Surrogate-model predictions

Compound & Space group & System & Method & Migration barrier [eV] \\
\hline
ZrO2 & P42/nmc & +1 state of N_O bound to a nearest-neighbour O vacancy, tetragonal & estimated r2SCAN & 1.76 \\